Values estimated by a neural network for materials that may not exist:

With ML-r²SCAN, we obtain for Ba1 Ga6 Rh1 (P4/mmm) a Drude plasma frequency of 5.00 eV.

With ML-r2SCAN+rVV10, we obtain for the Os1 Sn3 Th4 (011) surface (P2/c) a work function φ of 3.66 eV.

Calculations on a neutral Se-site vacancy in Cs1 Mo1 Po2 Se2 Ta1 (Pmm2) (Se-rich) with ML-r2SCAN+rVV10 yield a formation enthalpy of 3.41 eV.

With ML-r²SCAN, we obtain for C10H18O6Zn (P2_1/c) a mh of 7.4 mₑ.

Calculations on the (210) surface of Ga2Ge7 (P4/nmm) with ML-RPBE yield a RPBE-calculated hydrogen adsorption energy ΔE_H* of -0.03 eV.

Calculations on Ca1 Cu3 O4 (P4/mmm) with ML-r2SCAN+U yield a mh of 0.98 mₑ.

With ML-r²SCAN, we obtain for B1 Na1 P1 (C2/m) an average lattice thermal conductivity κL at room temperature without isotope scattering (Boltzmann transport equation, r2SCAN) of 9.2 W/m-K.

With ML-r²SCAN, we obtain for Br6 Na1 Pu1 Sr3 (R-3c) (remark: without LO-TO splitting) a maximum zone-center phonon frequency (no LO-TO splitting) of 172 cm-1.

Calculations on B2 Cu2 Mg5 S10 Zn1 (R3) (temp. 300 K) with ML-r2SCAN+rVV10 yield a lattice thermal conductivity κ_pure of isotopically pure material of 2.76 W/m-K.

Calculations on Ti on the Hf site in hafnium titanate (P-1) with ML-r2SCAN with HSE06 band edges (remark: further charges may be stable) yield an acceptor level (0/−1) above Ev of 3.87 eV.

With ML-r2SCAN+rVV10 with HSE06 band edges, we obtain for In(101) on BaF2(110) (fluorite structure) an n-type barrier height of 3.12 eV.

Calculations on the (211) surface of BaAg2Si2 (I4/mmm) with ML-r²SCAN yield a work function φ of 3.25 eV.

Calculations on the TiN(001)/lithium metasilicate-structured Li2SiO3(100) interface with ML-r2SCAN+rVV10 with HSE06 band edges yield an n-type barrier height of 1.92 eV.

Calculations on a neutral Pt-site vacancy in B4 Ni1 Pd2 Pt3 (P-4m2) (Pt-rich) with ML-r²SCAN yield a formation enthalpy of 1.69 eV.

With ML-HSE, we obtain for Cs3RbIn4S8 (Pm-3n) a predicted bandgap energy of 3.16 eV.

Calculations on I41/amd Sn(101) on Fm-3m Au(111) with ML-r2SCAN+rVV10 (remark: this method failed a lab check) yield an ideal work of separation of 1.71 J m-2.

Calculations on SnGe (P21) with ML-GGA-PBEsol yield a predicted bandgap energy of 0.00 eV.

Calculations on the Ag(100)–ML SnSe interface with ML-r2SCAN+rVV10 with HSE06 band edges (remark: this method failed a lab check) yield an n-type barrier height of 0.58 eV.

With ML-r²SCAN, we obtain for Mg3 O2 Si1 (Pn-3m) a predicted bandgap energy of 0.00 eV.

With ML-r2SCAN+rVV10, we obtain for bilayer Sb2S2Se (remark: this method failed a lab check) a W_sep of 0.297 J m-2.

Calculations on bilayer Hf2PSe2 with ML-r2SCAN+rVV10 (remark: this method failed a lab check) yield a W_sep of 0.340 J m-2.

With ML-rev-vdW-DF2, we obtain for oxygen (I222) a formation energy of -0.30 eV/atom.

Calculations on C5H12FNO2 (P21) with ML-r2SCAN+rVV10 yield an electron effective mass of 3.3 mₑ.

With ML-r²SCAN, we obtain for a pair of Ca_Y and Y_Ca antisite defects in Ca1 Ni4 Y1 Zr2 (P-6m2) (charge: 0) an antisite pair formation energy (nearby sites) of 0.07 eV.